A fitted model's guesses for materials that may not exist:

[ML-HSE06 hybrid DFT] WLa2BaO7 [P2_1, No. 4]: predicted band gap = 4.51 eV
[ML-r2SCAN meta-GGA] LaCuAsO [P4/nmm, No. 129]: plasma frequency = 3.39 eV
[an ML model of a dielectric-dependent hybrid with spin–orbit coupling] Ba0.5Pb0.5TiO3/LaGa0.5In0.5O3 on PbHfO3(001) (remark: this method failed a lab check): electron barrier from the first layer into the second = 1.65 eV
[ML-r²SCAN+rVV10] Ba3As2O8(01-12) (R-3m) covered by Lu2Sn2O7(110) (Fd-3m), coincidence cell 2 (remark: this method failed a lab check): work of separation = 1.06 J/m²
[ML-HSE06 hybrid DFT] BiSrBSe5 [C2/m, No. 12]: predicted band gap = 1.58 eV
[ML-r2SCAN meta-GGA] FeSrBa2N3 [R-3, No. 148]: hole mass = 4.2 m_e
[ML-r2SCAN meta-GGA] AuSe2 [P2_1/c, No. 14], Se_Au + Au_Se antisite pair, charge: 0: energy to exchange two nearby atoms = 1.50 eV
[ML-r²SCAN+rVV10] monolayer SnS2/1T-TaS2 interface: unrelaxed work of separation = 0.23 J/m²
[ML-r2SCAN meta-GGA] Te16.2Al13.7Ti3.6Ga2.5O64 glass (remark: a learned potential made the glass): static dielectric constant = 13.6
[ML-r²SCAN+D4, from the Fermi surface] Al3Ir [Pnma, No. 62]: mean plasma frequency = 3.75 eV
[ML-r²SCAN+rVV10 with HSE06 band edges] Cr(110) on CaO(110) (rock salt structure): electron barrier = 1.52 eV
[ML-HSE06 hybrid DFT] AgYSrSe3 [C2/m, No. 12]: predicted band gap = 1.40 eV
[ML-r²SCAN+rVV10] InGaTe glass (atomic ratio In:Ga:Te = 36:6:58) (remark: a learned potential made the glass): Young's modulus = 28.2 GPa
[ML-r2SCAN meta-GGA] Ni2Pd [Fd-3m], (210) surface: work function = 4.57 eV
[ML-r²SCAN+rVV10 with HSE06 band edges] InCu2BTe4 [I-4, No. 82], Mg(In) defect (remark: further charges may be stable): transition level above valence band (0/-1) = 0.02 eV
[ML-r²SCAN+rVV10] bilayer of FeC2N2S2 (remark: this method failed a lab check): work of separation = 0.217 J/m²